Estimates, from a fitted model

compound | ML-estimated bulk modulus B [GPa]
CsB0.05C0.95SeN: 12
Zr4.92Hf0.08Sn3Se: 110
HfNbMn0.05Zr0.95Ti: 100
EuAgO2 (space group I-42d, tetragonal): 100
Ba0.81La0.19FeO2.833 (space group Pm-3m): 140
IrZr2S: 170
Si0.25Ge0.75O2: 55
ReAsCoMn: 190
Pt2PdSrO6: 180
ErNi0.6Fe1.4Si2 (space group I4/mmm, tetragonal): 140
SiPbF6 (space group Cmme, orthorhombic): 53
IrCd: 180
Co2Tb2BaO7: 140
Mg3Zn9Sb2HgS16: 54
Ni0.05Pt0.95S2: 50
IrTi2C: 230